| formula | space group | functional | shear modulus [GPa] |
|---|---|---|---|
| Ge3SrY3 | C2/m, No. 12 | ML-r2SCAN | 41.3 |
| CoCuMgSc | F-43m, No. 216 | ML-r2SCAN | 49 |